Estimated by a model fitted to DFT

{"compound": "C2/m TaAs2(10-1)/Fm-3m Au(111) junction", "method": "ML-estimated r2SCAN+rVV10", "ideal work of separation [J/m^2]": 1.4}
{"compound": "Fd-3m LaRu2(100)/C2/c Cu6Sn5(001) junction", "method": "ML-estimated r2SCAN+rVV10", "ideal work of separation [J/m^2]": 2.9}
{"compound": "P-421m BaS3(101) on F-43m InP(111)A", "method": "ML-estimated r2SCAN+rVV10", "ideal work of separation [J/m^2]": 0.5}
{"compound": "Pm-3n Nb3Au(111)/P6_3/m Si3N4(0001) junction", "method": "ML-estimated r2SCAN+rVV10", "remark": "this method failed a lab check: work of separation", "ideal work of separation [J/m^2]": 3.9}
{"compound": "Fm-3m Ni(111)/P4/mmm Ba2Nb5O9(001) junction", "method": "ML-estimated r2SCAN+rVV10", "ideal work of separation [J/m^2]": 1.9}
{"compound": "P6_3/mmc Ti2GaN(0001)/Fd-3m Si(111) junction", "method": "ML-estimated r2SCAN+rVV10", "remark": "this method failed a lab check: work of separation", "ideal work of separation [J/m^2]": 4.1}
{"compound": "Fm-3m Au(100)/Fm-3m VH2(110) junction", "method": "ML-estimated r2SCAN+rVV10", "ideal work of separation [J/m^2]": 2.4}
{"compound": "I41/amd Mo2N(101) on Pnnm CuSe2(101)", "method": "ML-estimated r2SCAN+rVV10", "ideal work of separation [J/m^2]": 3.7}
{"compound": "Fm-3m CaO(100)/Immm Na2PtO2(010) junction", "method": "ML-estimated r2SCAN+rVV10", "ideal work of separation [J/m^2]": 0.6}
{"compound": "Fm-3m SrS(100)/Fm-3m NaCl(100) junction", "method": "ML-estimated r2SCAN+rVV10", "ideal work of separation [J/m^2]": 0.3}
{"compound": "La(001) coating on Si-terminated Ti3SiC2(0001)", "method": "ML-estimated r2SCAN+rVV10", "remark": "this method has passed no lab check, and failed one on pairs that react", "ideal work of separation [J/m^2]": 3.1}
{"compound": "Cd(0001) coating on Nb2C(01−11)", "method": "ML-estimated r2SCAN+rVV10", "remark": "this method has passed no lab check, and failed one on pairs that react", "ideal work of separation [J/m^2]": 2.1}
{"compound": "I4/mcm Ir3Si(101)/Cmcm Hf3AlN(010) junction", "method": "ML-estimated r2SCAN+rVV10", "ideal work of separation [J/m^2]": 5.7}
{"compound": "Ir(001) on Ti-ended Ti2SC(0001) (211 MAX structure)", "method": "ML-estimated r2SCAN+rVV10", "remark": "this method has passed no lab check, and failed one on pairs that react", "ideal work of separation [J/m^2]": 6.7}
{"compound": "P6_3/mmc CuS(0001)/I4_1/a CaWO4(112) junction", "method": "ML-estimated r2SCAN+rVV10", "remark": "this method failed a lab check: work of separation", "ideal work of separation [J/m^2]": 0.5}
{"compound": "Pnma Nb2C(100)/I4/mcm Ta2Si(101) junction", "method": "ML-estimated r2SCAN+rVV10", "ideal work of separation [J/m^2]": 4.1}
{"compound": "P6/mmm ScB2(10-11) on Fm-3m ErSb(100)", "method": "ML-estimated r2SCAN+rVV10", "ideal work of separation [J/m^2]": 1.6}
{"compound": "I4/mcm Fe2B(211)/Fm-3m TiC(100) junction", "method": "ML-estimated r2SCAN+rVV10", "ideal work of separation [J/m^2]": 3.1}
{"compound": "La(001) coating on IrO2(110)", "method": "ML-estimated r2SCAN+rVV10", "remark": "this method has passed no lab check, and failed one on pairs that react", "ideal work of separation [J/m^2]": 5.2}
{"compound": "Fm-3m Pt(111)/Fm-3m Co2MnSi(211) junction", "method": "ML-estimated r2SCAN+rVV10", "ideal work of separation [J/m^2]": 4.4}
{"compound": "P-62m TaN(10-10) on P63/mmc Ru(0001)", "method": "ML-estimated r2SCAN+rVV10", "ideal work of separation [J/m^2]": 4.2}
{"compound": "P4/mmm MnIr(110)/P2/c ScTaO4(110) junction", "method": "ML-estimated r2SCAN+rVV10", "remark": "this method failed a lab check: work of separation", "ideal work of separation [J/m^2]": 1.4}
{"compound": "Fm-3m CdF2(111)/R-3m YOF(0001) junction", "method": "ML-estimated r2SCAN+rVV10", "ideal work of separation [J/m^2]": 1.3}
{"compound": "P6_3/mmc Tb(0001)/P-3m1 Pr2O3(01-11) junction", "method": "ML-estimated r2SCAN+rVV10", "remark": "this method failed a lab check: work of separation", "ideal work of separation [J/m^2]": 1.8}